Approximate values from a learned model for possibly hypothetical materials (not simulated directly).

At the ML-r2SCAN+U and PBEsol+U level, ZnMn3O7·3H2O (space group R-3) shows a static dielectric constant κ of 13.
At the ML-r2SCAN and r2SCAN+rVV10 level, CdClBr (space group Pnma) shows a static dielectric constant κ of 8.
According to ML-r2SCAN, Sc8Si7PbO28 (space group P21/c) has a static dielectric constant κ of 13.
According to ML-r2SCAN+rVV10, ScSbS3 (space group Pnma) has a static dielectric constant κ of 25.